Estimated by a model fitted to DFT

Task: estimate the surrogate HSE06 result for F on Se's site next to interstitial Ni in bulk 2H-WSe2.
Answer: binding energy (Fermi level at the conduction band's bottom) 0.55 eV

Q: What does surrogate HSE06 give for the nearest-neighbour pair of N at a site normally held by O and substitutional Ge on the La site in rhombohedral LaAlO3?
A: The complex binding energy, Ge_La(-1) + N_O(-1) → Ge_La–N_O(-2) is 0.39 eV.

Q: What does estimated HSE06 give for a complex of substitutional arsenic on the gallium sublattice and tungsten replacing a gallium atom in zinc-blende GaAs [F-43m]?
A: The fixed-charge binding energy for As_Ga(0) + W_Ga(+1) → As_Ga–W_Ga(+1) is 0.37 eV.

Task: estimate the ML-predicted r2SCAN result for the Fe_Zn–V_Zn complex, q = 0 in ZnO [P63mc] (wurtzite).
Answer: rate-limiting migration barrier 1.36 eV

Q: What does ML-r2SCAN give for Zn_i with charge 0 in tetragonal SrTiO3?
A: The migration barrier is 1.09 eV.

Q: What does ML-estimated r2SCAN give for the interstitial Ni atom in the +1 charge state in C [Fd-3m] (diamond-cubic)?
A: The kinetic barrier to long-range diffusion is 0.87 eV.

Q: What does ML-predicted HSE06 give for the Be_W-Te_S pair in bulk 2H-WS2?
A: The fixed-charge binding energy for Be_W(-3) + Te_S(0) → Be_W–Te_S(-3) is 0.4 eV.

Q: What does surrogate r2SCAN give for P on the Ti site paired with a Ti vacancy in hcp Ti?
A: The migration barrier is 1.22 eV.

Task: estimate the estimated HSE06 result for the Sb-on-Zn substitution adjacent to La on the Zn sublattice in zinc-blende ZnS [F-43m] (remark: shallow levels aren't counted).
Answer: +2/+1 level relative to the VBM 2.04 eV

Task: estimate the ML-HSE06 result for the I_N-Ti_B complex in cubic BN.
Answer: binding energy (positive if they attract) (between neutral defects) 2.31 eV

Task: estimate the surrogate HSE06 result for the Fe_Al-H_i pair in α-Al2O3.
Answer: fixed-charge binding energy for Fe_Al(+1) + H_i(+1) → Fe_Al–H_i(+2) -0.21 eV

Task: estimate the ML-predicted r2SCAN result for F migration by the vacancy mechanism in Pt [Fm-3m] (fcc, on Pt's site, paired with a vacancy of Pt).
Answer: long-range migration barrier 0.81 eV